A fitted model's guesses for possibly hypothetical materials:

ML-r²SCAN predicts that CaHfO6Te(11-20) surface (P312) (from the bulk band edges) has an EA of 4.16 eV.

ML-r²SCAN+U gives the (010) surface of Sc7Cr9O24 (P1) (from the bulk band edges) an EA of 2.67 eV.

ML-r²SCAN predicts that NaNdSe2(0001) surface (R-3m) (from the bulk band edges) (remark: 4f levels left out) has an EA of 1.60 eV.

ML-HSE06 gives the (10-10) facet of tribarium tungstate (Ba3WO6) (P3_212) (from the bulk band edges) an EA of 0.10 eV.

ML-r²SCAN predicts that BaMgO4Sr2(100) surface (Cmcm) (from the bulk band edges) has an EA of 0.08 eV.

ML-r²SCAN gives B36CS2Si9(101) surface (Cm) (from the bulk band edges) an EA of 3.89 eV.

ML-r²SCAN+rVV10 gives the (10-1) surface of C6H6MgN8O4 (P21/c) (from the bulk band edges) an EA of 2.78 eV.

ML-HSE06 gives the (001) surface of Mg2B24N (P-4n2) (from the bulk band edges) an EA of 3.07 eV.

ML-HSE06 predicts that monoclinic lanthanum vanadate(001) surface (from the bulk band edges) has an EA of 3.52 eV.

ML-r²SCAN predicts that K2O7Pb4(102) surface (P-1) (from the bulk band edges) has an EA of 3.26 eV.

ML-HSE06 gives Ca2O3Zn(100) surface (Cmc2_1) (from the bulk band edges) an EA of 1.04 eV.

ML-HSE06 predicts that B2CoO16S4(100) surface (P-1) (from the bulk band edges) has an EA of 4.52 eV.

ML-HSE06 predicts that Mg2O16Si7(110) surface (P-4b2) (from the bulk band edges) has an EA of 2.08 eV.

ML-r²SCAN+rVV10 gives the (101) facet of germanium monoselenide (GeSe) (Pnma) (from the bulk band edges) an EA of 4.03 eV.

ML-r²SCAN+rVV10 predicts that Ba2GaH2CS6(012) surface (P2_1/m) (from the bulk band edges) has an EA of 3.18 eV.

ML-r²SCAN gives O5S2Zn(110) surface (C2/c) (from the bulk band edges) an EA of 3.20 eV.